Crystal	Symmetry	Method	Intensity of the strongest IR band [km/mol]
SrCaLaGaO5	P21, no. 4	ML-r²SCAN	703
ZrNb2CoPO11	P21/m	ML-r²SCAN	3063
K6C2O7	P21, no. 4	ML-r²SCAN	1850
Li3P7	P212121	ML-r2SCAN+rVV10 and r2SCAN	196
Rb5Ti2S4Cl9	Immm	ML-r2SCAN+rVV10 and r2SCAN	573
BaTaSbS6	P312, no. 149	ML-PBEsol+U	1701
Cu2Mg(VO4)2	P1	ML-r2SCAN and HSE06	2203
LaCrIrO6	P-31c, no. 163	ML-r2SCAN+U and HSE06	4684
Ca2PtN2	I4/mmm, no. 139	ML-r2SCAN and HSE06	2842
Ag2HgGeTe2S2	C2, no. 5	ML-r2SCAN+rVV10 and r2SCAN	421
Mn13Ga4Sb2Ge2O28	C2/m, no. 12	ML-r2SCAN+U and HSE06	2508
Gd3Y3O4F10	P1, no. 1	ML-r²SCAN	1110
C7H6CuMo2N4O7	P-1	ML-r²SCAN	2711
SrCdCo(PO4)2	P-1	ML-r2SCAN+U and HSE06	1278
Hf2N2Se	C2	ML-r²SCAN	2396
Y2In4S9	P-3c1, no. 165	ML-r²SCAN	3131
Ba6Ca2Ir2Se3S9	R-3c, no. 167	ML-PBEsol+U	1464
Pb2NpO5	Immm, no. 71	ML-r²SCAN	2387
BaAg2SnSeS3	P1	ML-r2SCAN+rVV10 and r2SCAN	307
AgTeO2(NO3)	Pbcn, no. 60	ML-r²SCAN	1383
LaAlMoO6	P-31c, no. 163	ML-r2SCAN and HSE06	3224
BaSi2Ni2PbO8	C2/c, no. 15	ML-r²SCAN	1370
Na5Tl2GaS6	P21, no. 4	ML-r²SCAN	473
Mg32OTe31	P-43m, no. 215	ML-r²SCAN	3262
Na2GaBSe4	I-4	ML-r²SCAN	721
Tl2Y2ZrSe6	Fddd, no. 70	ML-r2SCAN+rVV10 and r2SCAN	953
NaPr(SeS4)2	P-1, no. 2	ML-r²SCAN	411
Sr4Ca2Mg3W3O18	P21/c, no. 14	ML-r2SCAN+U and HSE06	2734
α-BaAlF5	-	ML-r²SCAN	301
Sr4AgRh3F16	I4/mcm, no. 140	ML-r2SCAN and HSE06	1342
RbCoS2	Immm, no. 71	ML-r2SCAN+rVV10 and HSE06	237
Sr2AgWO6	C2/m	ML-r2SCAN and HSE06	2666